Predictions of a model fitted to DFT for real and hypothetical materials (not simulated directly)

MgNbAg2 [#123]; ML-r²SCAN; elastic constant C33 121 GPa
Ga3NiAs5 [#6]; ML-r²SCAN; ρ_calc 5.7 g/cm³